Surrogate-model predictions

1. P6/mmm ThNi2(10-11) on P42/mnm RuO2(100): estimated r2SCAN+rVV10 interface separation energy 3.7 J/m²